# Machine-learning estimates for real and hypothetical materials

Calculations on a NaSbO3/SrSnO3 heterostructure on a (001) PbHfO3 substrate with an ML model of a dielectric-dependent hybrid with spin–orbit coupling (remark: this method failed a lab check) yield an E_c(SrSnO3) - E_c(NaSbO3) of 1.33 eV. Calculations on a BaHf0.25Ti0.75O3/CaSnO3 heterostructure on a (001) Ba0.5Pb0.5TiO3 substrate with an ML model of a dielectric-dependent hybrid with spin–orbit coupling (remark: this method failed a lab check) yield an E_c(CaSnO3) - E_c(BaHf0.25Ti0.75O3) of 0.67 eV. Calculations on a KNb0.5Sb0.5O3/SrZrO3 heterostructure on a (001) Ba0.5Sr0.5Zr0.25Ge0.75O3 substrate with an ML model of a dielectric-dependent hybrid with spin–orbit coupling (remark: this method failed a lab check) yield an E_c(SrZrO3) - E_c(KNb0.5Sb0.5O3) of 1.28 eV. Calculations on a KTa0.25Nb0.75O3/Sr0.5Pb0.5TiO3 heterostructure on a (001) Ba0.5Sr0.5HfO3 substrate with an ML model of a dielectric-dependent hybrid with spin–orbit coupling (remark: this method failed a lab check) yield an E_c(Sr0.5Pb0.5TiO3) - E_c(KTa0.25Nb0.75O3) of 0.36 eV. With an ML model of a dielectric-dependent hybrid with spin–orbit coupling, we obtain for Ba0.5Sr0.5TiO3/BaTiO3 on GdScO3(001) (remark: this method failed a lab check) an E_c(BaTiO3) - E_c(Ba0.5Sr0.5TiO3) of -0.08 eV. With an ML model of a dielectric-dependent hybrid with spin–orbit coupling, we obtain for a BaZr0.25Ti0.75O3/YSc0.5Lu0.5O3 heterostructure on a (001) K0.5Ag0.5TaO3 substrate (remark: this method failed a lab check) an E_c(YSc0.5Lu0.5O3) - E_c(BaZr0.25Ti0.75O3) of 3.55 eV. Calculations on a Sr0.5Ca0.5SnO3/LaYO3 heterostructure on a (001) SrTiO3 substrate with an ML model of a dielectric-dependent hybrid with spin–orbit coupling (remark: this method failed a lab check) yield an E_c(LaYO3) - E_c(Sr0.5Ca0.5SnO3) of 2.79 eV. Calculations on KTaO3/La0.5Y0.5Sc0.5Lu0.5O3 on K0.5Ag0.5TaO3(001) with an ML model of a dielectric-dependent hybrid with spin–orbit coupling (remark: this method failed a lab check) yield an E_c(La0.5Y0.5Sc0.5Lu0.5O3) - E_c(KTaO3) of 3.12 eV. With an ML model of a dielectric-dependent hybrid with spin–orbit coupling, we obtain for SrZr0.5Ti0.5O3/KTaO3 on SrHfO3(001) (remark: this method failed a lab check) an E_c(KTaO3) - E_c(SrZr0.5Ti0.5O3) of -0.73 eV. With an ML model of a dielectric-dependent hybrid with spin–orbit coupling, we obtain for a Sr0.5Pb0.5Sn0.5Ti0.5O3/SrZr0.25Hf0.75O3 heterostructure on a (001) LSAT substrate (remark: this method failed a lab check) an E_c(SrZr0.25Hf0.75O3) - E_c(Sr0.5Pb0.5Sn0.5Ti0.5O3) of 1.27 eV. With an ML model of a dielectric-dependent hybrid with spin–orbit coupling, we obtain for LaAlO3/YAl0.75Sc0.25O3 on NaTaO3(001) (remark: this method failed a lab check) an E_c(YAl0.75Sc0.25O3) - E_c(LaAlO3) of 1.43 eV. With an ML model of a dielectric-dependent hybrid with spin–orbit coupling, we obtain for β-In0.25Ga1.75O3/β-AlGaO3 on β-Al0.75In0.5Ga0.75O3(010) (remark: this method failed a lab check) an E_c(β-AlGaO3) - E_c(β-In0.25Ga1.75O3) of 1.21 eV. Calculations on a β-Al0.5In0.25Ga1.25O3/β-Al1.5In0.25Ga0.25O3 heterostructure on a (010) β-AlIn0.25Ga0.75O3 substrate with an ML model of a dielectric-dependent hybrid with spin–orbit coupling (remark: this method failed a lab check) yield an E_c(β-Al1.5In0.25Ga0.25O3) - E_c(β-Al0.5In0.25Ga1.25O3) of 0.76 eV. Calculations on a Ba0.5Sr0.5Zr0.25Sn0.75O3/SrSnO3 heterostructure on a (001) PrScO3 substrate with an ML model of a dielectric-dependent hybrid with spin–orbit coupling (remark: this method failed a lab check) yield an E_c(SrSnO3) - E_c(Ba0.5Sr0.5Zr0.25Sn0.75O3) of -0.92 eV. Calculations on a Sr0.5Ca0.5HfO3/KNbO3 heterostructure on a (001) BaHf0.25Ti0.75O3 substrate with an ML model of a dielectric-dependent hybrid with spin–orbit coupling (remark: this method failed a lab check) yield an E_c(KNbO3) - E_c(Sr0.5Ca0.5HfO3) of -3.10 eV. With an ML model of a dielectric-dependent hybrid with spin–orbit coupling, we obtain for a Ca0.5Pb0.5HfO3/K0.5Na0.5TaO3 heterostructure on a (001) SrZrO3 substrate (remark: this method failed a lab check) an E_c(K0.5Na0.5TaO3) - E_c(Ca0.5Pb0.5HfO3) of -1.62 eV. Calculations on a β-Al0.5In0.25Ga1.25O3/β-AlGaO3 heterostructure on a (010) β-Al0.25Ga1.75O3 substrate with an ML model of a dielectric-dependent hybrid with spin–orbit coupling (remark: this method failed a lab check) yield an E_c(β-AlGaO3) - E_c(β-Al0.5In0.25Ga1.25O3) of 0.89 eV. Calculations on β-Al0.25In0.5Ga1.25O3/β-Ga2O3 on β-Al0.75In0.25GaO3(010) with an ML model of a dielectric-dependent hybrid with spin–orbit coupling (remark: this method failed a lab check) yield an E_c(β-Ga2O3) - E_c(β-Al0.25In0.5Ga1.25O3) of 0.30 eV. With an ML model of a dielectric-dependent hybrid with spin–orbit coupling, we obtain for Ba0.5Pb0.5TiO3/Sr0.5Pb0.5HfO3 on Ba0.5Pb0.5TiO3(001) (remark: this method failed a lab check) an E_c(Sr0.5Pb0.5HfO3) - E_c(Ba0.5Pb0.5TiO3) of 1.36 eV. With an ML model of a dielectric-dependent hybrid with spin–orbit coupling, we obtain for a β-AlGaO3/β-Ga2O3 heterostructure on a (010) β-Al0.75Ga1.25O3 substrate (remark: this method failed a lab check) an E_c(β-Ga2O3) - E_c(β-AlGaO3) of -1.14 eV. Calculations on a β-(Al0.75In0.25)2O3/β-(Al0.75Ga0.25)2O3 heterostructure on a (010) β-Al0.75Ga1.25O3 substrate with an ML model of a dielectric-dependent hybrid with spin–orbit coupling (remark: this method failed a lab check) yield an E_c(β-Al1.5Ga0.5O3) - E_c(β-Al1.5In0.5O3) of 0.78 eV. Calculations on a K0.5Ag0.5TaO3/SrGeO3 heterostructure on a (001) NaNbO3 substrate with an ML model of a dielectric-dependent hybrid with spin–orbit coupling (remark: this method failed a lab check) yield an E_c(SrGeO3) - E_c(K0.5Ag0.5TaO3) of -1.38 eV. Calculations on a β-Al0.75In0.25GaO3/β-Al0.25In0.5Ga1.25O3 heterostructure on a (010) β-Ga2O3 substrate with an ML model of a dielectric-dependent hybrid with spin–orbit coupling (remark: this method failed a lab check) yield an E_c(β-Al0.25In0.5Ga1.25O3) - E_c(β-Al0.75In0.25GaO3) of -0.82 eV. With an ML model of a dielectric-dependent hybrid with spin–orbit coupling, we obtain for a KTaO3/Ca0.5Pb0.5SnO3 heterostructure on a (001) BiInO3 substrate (remark: this method failed a lab check) an E_c(Ca0.5Pb0.5SnO3) - E_c(KTaO3) of 0.08 eV. With an ML model of a dielectric-dependent hybrid with spin–orbit coupling, we obtain for a KTa0.5Nb0.5O3/NaNbO3 heterostructure on a (001) PrScO3 substrate (remark: this method failed a lab check) an E_c(NaNbO3) - E_c(KTa0.5Nb0.5O3) of -0.07 eV. With an ML model of a dielectric-dependent hybrid with spin–orbit coupling, we obtain for a BiGaO3/AgNbO3 heterostructure on a (001) CaZrO3 substrate (remark: this method failed a lab check) an E_c(AgNbO3) - E_c(BiGaO3) of -0.85 eV. With an ML model of a dielectric-dependent hybrid with spin–orbit coupling, we obtain for an YScO3/PbHfO3 heterostructure on a (001) KNbO3 substrate (remark: this method failed a lab check) an E_c(PbHfO3) - E_c(YScO3) of -2.80 eV. With an ML model of a dielectric-dependent hybrid with spin–orbit coupling, we obtain for a β-(Al0.375Ga0.625)2O3/β-Al0.75In0.25GaO3 heterostructure on a (001) β-Al1.25In0.25Ga0.5O3 substrate (remark: this method failed a lab check) an E_c(β-Al0.75In0.25GaO3) - E_c(β-Al0.75Ga1.25O3) of -0.24 eV. Calculations on a β-(Al0.75In0.25)2O3/β-(In0.125Ga0.875)2O3 heterostructure on a (010) β-Al0.75In0.25GaO3 substrate with an ML model of a dielectric-dependent hybrid with spin–orbit coupling (remark: this method failed a lab check) yield an E_c(β-In0.25Ga1.75O3) - E_c(β-Al1.5In0.5O3) of -1.05 eV. Calculations on a β-(Al0.75Ga0.25)2O3/β-Ga2O3 heterostructure on a (001) β-Ga2O3 substrate with an ML model of a dielectric-dependent hybrid with spin–orbit coupling (remark: this method failed a lab check) yield an E_c(β-Ga2O3) - E_c(β-Al1.5Ga0.5O3) of -1.27 eV. Calculations on a La0.5Bi0.5Al0.5Lu0.5O3/Sr0.5Pb0.5Sn0.5Ti0.5O3 heterostructure on a (001) KTa0.75Nb0.25O3 substrate with an ML model of a dielectric-dependent hybrid with spin–orbit coupling (remark: this method failed a lab check) yield an E_c(Sr0.5Pb0.5Sn0.5Ti0.5O3) - E_c(La0.5Bi0.5Al0.5Lu0.5O3) of 0.01 eV. With an ML model of a dielectric-dependent hybrid with spin–orbit coupling, we obtain for a BiAl0.75Sc0.25O3/NaSbO3 heterostructure on a (001) SrTiO3 substrate (remark: this method failed a lab check) an E_c(NaSbO3) - E_c(BiAl0.75Sc0.25O3) of -1.14 eV.